Surrogate-model predictions for real and hypothetical materials (not simulated directly).

PbHfO3/NaSbO3 on SrTiO3(001) / an ML model of a dielectric-dependent hybrid+SOC (remark: this method failed a lab check) / hole barrier from the first layer into the second: 1.68 eV
BaCaS2 (P21/m) / ML-HSE06+D3 / formation energy: -2.32 eV/atom
NaAs (P21/c) / ML-r2SCAN+rVV10 / estimated band gap: 0.90 eV
wurtzite-stannite ZnAg2GeS4, Ag-on-Zn antisite defect / ML-DD-RSH-CAM (remark: further charges may be stable) / transition level above valence band (0/-1): 0.49 eV
W2Rb2O7 (P21/c) / ML-r²SCAN / hole mass: 4.0 m_e
Ti3BeGe2O11 (Pmmm), interstitial Co, in the growth that favours it most / ML-r2SCAN with HSE06 band edges (remark: further charges may be stable) / formation energy with Fermi level in mid gap: -0.40 eV
YGeF7 (P21/c), 300 K / ML-r²SCAN / isotopically pure lattice thermal conductivity: 3.01 W/(m K)
interface of Bi0.5La0.5InO3 with BiLuO3 grown on BaSnO3(001) / an ML model of a dielectric-dependent hybrid+SOC (remark: this method failed a lab check) / hole barrier from the first layer into the second: -0.29 eV
Ti3Ca on amorphous ZrO2 / ML-r²SCAN (remark: a learned potential made the glass) / unrelaxed work of separation: 3.72 J/m²
(213)-oriented Bi2Ba4Te surface (I-42d) / ML-r²SCAN / surface energy: 0.52 J/m2
K2SeO3 (P-3), O vacancy / ML-DD-RSH-CAM (remark: further charges may be stable) / transition level above valence band (0/-1): 6.69 eV
Zr5In4 (P63/mcm), (11-20) surface / ML-r²SCAN / surface energy: 1.47 J/m2
amorphous Zn65Fe35 oxide / ML-r2SCAN+rVV10 (remark: a learned potential made the glass) / density: 5.40 g/cm³
(10-14)-oriented BaZr4P6O24 surface (R-3), from the bulk band edges / ML-HSE06 / ionization potential: 8.33 eV
Li7TaO6 (R3), Br on O's site, in the growth that favours it most / ML-r2SCAN with HSE06 band edges (remark: further charges may be stable) / formation energy with Fermi level in mid gap: 1.39 eV
Mg4MnSe4Te (Imm2) / ML-HSE06 / estimated band gap: 3.22 eV